Estimated by a model fitted to DFT

NbGe₂ (0001) [P6₂22] grown on TaGe₂ (0001) [P6₂22]; estimated r2SCAN+rVV10; W_sep: 4.15 J/m^2
Mo₃Al₂C (110) [P4₁32] grown on Pt₂Ge (10-10) [P-62m]; estimated r2SCAN+rVV10; W_sep: 4.17 J/m^2
Nb₂Se (001) [C2/m] grown on TmMg (100) [Pm-3m]; estimated r2SCAN+rVV10; W_sep: 2.19 J/m^2
Ni₂Si (001) [Pnma] grown on CoSi₂ (111) [Fm-3m]; estimated r2SCAN+rVV10; W_sep: 3.17 J/m^2
W (110) [Im-3m] grown on Xe (100) [Fm-3m]; estimated r2SCAN+rVV10 (remark: this method failed a lab check: work of separation); W_sep: 0.22 J/m^2
I4/mmm WSi2(110) on Fd-3m Si(110); estimated r2SCAN+rVV10 (remark: this method failed a lab check: work of separation); W_sep: 2.78 J/m^2
Ni₃N (10-11) [P6₃22] grown on RuAl (100) [Pm-3m]; estimated r2SCAN+rVV10; W_sep: 4.99 J/m^2
P42/mnm SnO2(100) on Immm LiC(101); estimated r2SCAN+rVV10; W_sep: 0.87 J/m^2
TaRu (101) [P4/mmm] grown on Cr₃Si (110) [Pm-3n]; estimated r2SCAN+rVV10; W_sep: 5.53 J/m^2
Ta (110) [Im-3m] grown on Cu₂CdSnTe₄ (101) [I-42m]; estimated r2SCAN+rVV10 (remark: this method failed a lab check: work of separation); W_sep: 2.58 J/m^2
Sb (0001) [R-3m] grown on Li₂CeP₂ (0001) [P-3m1]; estimated r2SCAN+rVV10 (remark: this method failed a lab check: work of separation); W_sep: 0.4 J/m^2
tugarinovite-structured WO₂ (111)/Sc (0001) interface; estimated r2SCAN+rVV10 (remark: this method has passed no lab check, and failed one on pairs that react); W_sep: 3.31 J/m^2